Estimated by a model fitted to DFT

crystal & functional & remark & separation work [J/m²] \\
\hline
R-3m RbSmS2(0001) on Immm CsS(101) & ML-predicted r²SCAN+rVV10 & - & 0.49 \\
I4/mcm Ni2B(110) on I4/mcm Zr2Ni(211) & ML-predicted r²SCAN+rVV10 & - & 4.84 \\
I4/mmm MoSi2(101) on Pmmn Ag3Sn(001) & ML-predicted r²SCAN+rVV10 & - & 1.88 \\
TaAs(101) (I4$_1$md) deposited on MgSe$_2$(100) (Pa$\bar{3}$) & ML-predicted r²SCAN+rVV10 & this method failed a lab check: work of separation & 1.78 \\